# Estimates from a network trained on simulations (not calculations)

Nb3Ge(100) (Pm-3n)/Ba2PdF6(100) (Cmce) interface by ML-r2SCAN+rVV10 (remark: this method failed a lab check) → W_sep 2.00 J m-2
CdSe(111)A (F-43m)/MoO3(100) (Pnma) interface by ML-r2SCAN+rVV10 (remark: this method failed a lab check) → W_sep 0.31 J m-2